Values estimated by a neural network for possibly hypothetical materials

InCuGeSe4 [No. 82] by ML-r²SCAN+rVV10 and r²SCAN => highest polar longitudinal frequency 278 cm-1
C18H26N4O12Zn [No. 2] by ML-r²SCAN shifted to the HSE06 gap => birefringence at long wavelengths 0.4
TaGaCo2Mn2 [Amm2] by ML-r2SCAN => reflectance (633 nm) 56 %
Cu2PdIrCa6 [No. 146] by ML-r2SCAN => cohesive energy 3.4 eV/atom
RuPS [P21/c], F on S's site by ML-r²SCAN with HSE06 band edges (remark: further charges may be stable) => transition level below conduction band (+1/0) 0.7 eV
Ag2SiSe3 [No. 36] by ML-r²SCAN+rVV10 => elastic constant (C33) 77 GPa
MgAu8Hf2 [P-1] by ML-r2SCAN => rms Fermi velocity 5.7 ×10⁵ m/s
AgCuZr2Y4 [No. 5] by ML-r2SCAN => width of hyperbolic range 0.00 eV
Rb3SbS3 [No. 198] by ML-r²SCAN+rVV10 => vibrational free energy (100 K) 15 meV/atom
VAu2 in contact with β-Ga2O3 (001) by ML-r²SCAN with HSE06 band edges (remark: this method failed a lab check) => hole barrier 3.9 eV
Sn2MnLa8 [No. 12] by ML-r2SCAN => mean interband ε2 from 800 to 2500 nm 46
ScCo2Ni [P4/mmm] by ML-r2SCAN => reflectance (550 nm) 61 %
Mg2HfB6 [P6/mmm] by ML-r²SCAN+rVV10 => volume 9.5 Å³/atom
Bi3SnScBa3Se4 [No. 164] by ML-r²SCAN+rVV10 shifted to the HSE06 gap => refractive index at 589 nm 3.7
Si39GaGe39As [No. 1] by ML-r2SCAN => magnetic moment 0.00 μB/atom
C2H3CsS3 [No. 14] by ML-r²SCAN+rVV10 shifted to the HSE06 gap => predicted onset above band gap 0.07 eV